Calculated results with some random noise added

{"formula": "HfO₂", "sg": "Pca2₁, #29", "case": "La_Hf-N_O associate", "xc": "approximate hybrid DFT (HSE06)", "binding energy (positive if bound) for La_Hf⁻¹ + N_O⁺² -> (La_Hf–N_O)⁺¹ [eV]": 0.89}